Output of a DFT surrogate (not simulated directly):

compound  method  remark  work of separation (WoS) [J/m²]
Pm-3m NbIr3(110) on Fd-3m Y2Ti2O7(110)  ML-r2SCAN+rVV10  this method failed a lab check  1.70
TaAs(001) [I4_1md]/CoPt(100) [P4/mmm]  ML-r2SCAN+rVV10  this method failed a lab check  5.23
VP(10-10) [P6_3/mmc]/YPd3(111) [Pm-3m]  ML-r2SCAN+rVV10  this method failed a lab check  2.85
Nb2GaC(0001) [P6_3/mmc]/NiAl(111) [Pm-3m]  ML-r2SCAN+rVV10  this method failed a lab check  4.39
R-3m Sb2Te3(0001) on P3121 GeO2(10-10)  ML-r2SCAN+rVV10  this method failed a lab check  0.55
P2/c Lu2WO6(100) on I4mm BaSrTi2O6(100) [perovskite (110)]  ML-r2SCAN+rVV10  this method failed a lab check  1.47
Co(0001) [P6_3/mmc]/Ba2ZrS4(001) [I4/mmm], fit 2  ML-r2SCAN+rVV10  this method failed a lab check  1.26
Co2FeSi(110) [Fm-3m]/WSe2(0001) [P6_3/mmc], fit 2  ML-r2SCAN+rVV10  this method failed a lab check  0.77
P42/mnm TaO2(100) on R-3m HgIn(01-12)  ML-r2SCAN+rVV10  this method failed a lab check  0.69
I41/a CaWO4(001) on F-43m ZnS(110), fit 2  ML-r2SCAN+rVV10  this method failed a lab check  0.45
GaGeTe(0001) [R-3m]/AgIn5Se8(001) [P-42m]  ML-r2SCAN+rVV10  this method failed a lab check  0.31
Ta3N5(110) [Cmcm]/Cu3TaS4(110) [P-43m]  ML-r2SCAN+rVV10  this method failed a lab check  1.02
TiW(100) [Fd-3m] [bcc (100)]/BaTiO3(210) [P4mm]  ML-r2SCAN+rVV10  this method failed a lab check  2.22
LaYO3(110) [Pnma]/Si(100) [Fd-3m]  ML-r2SCAN+rVV10  this method failed a lab check  1.64
GdTaO4(010) [P2/c]/AgIn5Se8(001) [P-42m], fit 2  ML-r2SCAN+rVV10  this method failed a lab check  0.41
BaWO4(001) [I4_1/a]/SnTe(100) [Fm-3m]  ML-r2SCAN+rVV10  this method failed a lab check  0.38
As(0001) [R-3m]/La2O3(0001) [P-3m1]  ML-r2SCAN+rVV10  this method failed a lab check  0.38
C(100) [Fd-3m]/TaBO4(110) [I4_1/amd]  ML-r2SCAN+rVV10  this method failed a lab check  2.00
Pm-3m TiIr3(100) on P42/mnm RuO2(110)  ML-r2SCAN+rVV10  this method failed a lab check  3.68
HgCdTe2(112) [P-4m2] [zincblende (110)]/HfB2(10-11) [P6/mmm]  ML-r2SCAN+rVV10  this method failed a lab check  1.38
Fm-3m Cu(111) on I4/mmm ZrAl3(001), fit 2  ML-r2SCAN+rVV10  this method failed a lab check  3.32
Rb2O(110) [Fm-3m]/Ca2Ta2O7(110) [Fd-3m]  ML-r2SCAN+rVV10  this method failed a lab check  1.46
Ag(111) [Fm-3m]/Sc2O3(100) [Ia-3]  ML-r2SCAN+rVV10  this method failed a lab check  0.90
Cu3Sn(100) [Pmmn]/GeO2(10-11) [P3_121]  ML-r2SCAN+rVV10  this method failed a lab check  1.40
MnSb(10-10) [P6_3/mmc]/ScAl3(111) [Pm-3m]  ML-r2SCAN+rVV10  this method failed a lab check  1.50
K2SnCl6(100) [Fm-3m]/TaRu(101) [P4/mmm]  ML-r2SCAN+rVV10  this method failed a lab check  0.97
LaRh(010) [Cmcm]/WP2(021) [Cmc2_1], fit 3  ML-r2SCAN+rVV10  this method failed a lab check  2.50
SnS2(0001) [P-3m1]/SrS2(001) [I4/mcm]  ML-r2SCAN+rVV10  this method failed a lab check  0.23
CuInSe2(101) [I-42d]/SrCN2(01-12) [R-3m]  ML-r2SCAN+rVV10  this method failed a lab check  0.58
Imma BaAg2(112) on Fd-3m YNi2(100)  ML-r2SCAN+rVV10  this method failed a lab check  1.91
Nb3B2(111) [P4/mbm]/PtSi(100) [Pnma]  ML-r2SCAN+rVV10  this method failed a lab check  4.06
MgGeP2(110) [I-42d]/Hf2S(10-10) [P6_3/mmc]  ML-r2SCAN+rVV10  this method failed a lab check  1.94